YC3N5 in P21/c, interstitial Cl by an ML model of the study of a defect (r2SCAN, against HSE06's band edges) (remark: further charges may be stable) => defect formation energy for a midgap Fermi level, minimized over the allowed atomic chemical potentials 3.45 eV
Al2Te5 in Cc, v_Te, in the growth that favours it most by ML-r2SCAN+rVV10 with HSE06 band edges (remark: further charges may be stable) => midgap formation energy 1.14 eV
BaRa4Au2O8 in I4/mmm, Cl on O's site, in the growth that favours it most by ML-r2SCAN with HSE06 band edges (remark: further charges may be stable) => midgap formation energy 2.22 eV
HgSe (mercury(II) selenide) in P3221, In_Hg, in the growth that favours it most by ML-r2SCAN+rVV10 with HSE06 band edges (remark: further charges may be stable) => midgap formation energy 0.10 eV
Cd3MnS4 in P-43m, Br_S, in the growth that favours it most by ML-r2SCAN+rVV10 with HSE06 band edges (remark: further charges may be stable) => midgap formation energy -0.02 eV
InP in F-43m, Nb on P's site, in the growth that favours it most by ML-r2SCAN+rVV10 with HSE06 band edges (remark: further charges may be stable) => midgap formation energy 3.60 eV
RbAuPSe2S in C2/m, Au_i, in the growth that favours it most by ML-r2SCAN+rVV10 with HSE06 band edges (remark: further charges may be stable) => midgap formation energy 1.16 eV
NaDySe2 in R-3m, Dy_i, in the growth that favours it most by ML-r2SCAN+rVV10 with HSE06 band edges (remark: further charges may be stable) => midgap formation energy 1.20 eV
MgB9N in R-3m, O_N, in the growth that favours it most by ML-r2SCAN with HSE06 band edges (remark: further charges may be stable) => midgap formation energy 0.21 eV
CuHg2BTe4 in I-4, interstitial Al by an ML model of the study of a defect (r2SCAN, against HSE06's band edges) (remark: further charges may be stable) => defect formation energy for a midgap Fermi level, minimized over the allowed atomic chemical potentials 2.73 eV
AlVO4 (aluminum orthovanadate) in P2/c, N_O, in the growth that favours it most by ML-r2SCAN with HSE06 band edges (remark: further charges may be stable) => midgap formation energy 3.98 eV
RbCu3S2 in P-3m1, Nd_Rb, in the growth that favours it most by ML-r2SCAN with HSE06 band edges (remark: further charges may be stable) => midgap formation energy 3.16 eV